- ZrN(001) (rock salt type)–Al(111) interface: ML-r2SCAN+rVV10 (remark: this method failed a lab check) W_sep 1.79 J m-2
- amorphous Si46Al36Hf18 oxide: ML-r2SCAN+rVV10 (remark: a learned potential made the glass) energy of formation ΔE_f -3.16 eV/atom